Estimates for ideal, clean interfaces

According to surrogate r2SCAN+rVV10, Sc(0001)/MoSi2(001) (remark: this method has passed no lab check, and failed one on pairs that react) has an interface separation energy of 3.9 J/m2. At the surrogate r2SCAN+rVV10 level, monoclinic NbSb2(20-1) grown on CsCl-type TbZn(110) shows a work of separation per unit area of 2.2 J/m2. According to surrogate r2SCAN+rVV10, cubic ZrRu(110) grown on cubic ZnAl2O4(110) (remark: this method failed a lab check: work of separation) has a work of separation per unit area of 2.34 J/m2. According to surrogate r2SCAN+rVV10, bcc Nb(110) grown on triclinic In4Sn3O12(001) (remark: this method failed a lab check: work of separation) has a work of separation per unit area of 3.57 J/m2. At the surrogate r2SCAN+rVV10 level, orthorhombic Ta5B6(010) grown on cubic VN(100) shows a work of separation per unit area of 2.56 J/m2. According to surrogate r2SCAN+rVV10, rhombohedral Fe2O3(0001) grown on orthorhombic CsS(010) has a work of separation per unit area of 1.12 J/m2. According to surrogate r2SCAN+rVV10, cubic HfN(100) grown on bcc K(100) has a work of separation per unit area of 0.4 J/m2. According to surrogate r2SCAN+rVV10, orthorhombic W2C(101) grown on tetragonal CuBSe2(101) (remark: this method failed a lab check: work of separation) has a work of separation per unit area of 2.6 J/m2. At the surrogate r2SCAN+rVV10 level, NiAl(110)/corundum-structured In2O3(0001) (remark: this method failed a lab check: a work of adhesion's change between two substrates) shows an interface separation energy of 2.1 J/m2. At the surrogate r2SCAN+rVV10 level, rutile IrO2(110) grown on cubic V3Sn(100) shows a work of separation per unit area of 4.35 J/m2. According to surrogate r2SCAN+rVV10, rhombohedral LaAlO3(0001) grown on orthorhombic GeF2(101) has a work of separation per unit area of 1.3 J/m2. According to surrogate r2SCAN+rVV10, orthorhombic TaNi3(010) grown on cubic BP(110) (remark: this method failed a lab check: work of separation) has a work of separation per unit area of 3.84 J/m2. At the surrogate r2SCAN+rVV10 level, orthorhombic PtGe(001) grown on cubic LaSe(100) shows a work of separation per unit area of 1.73 J/m2. According to surrogate r2SCAN+rVV10, orthorhombic BaPdS2(010) grown on tetragonal MgF2(101) has a work of separation per unit area of 0.42 J/m2. According to surrogate r2SCAN+rVV10, bcc Na(100) grown on antiperovskite Ti3InN(111) has a work of separation per unit area of 1.07 J/m2. At the surrogate r2SCAN+rVV10 level, rhombohedral Ba2NF(01-12) grown on rhombohedral InSe(0001) shows a work of separation per unit area of 0.43 J/m2.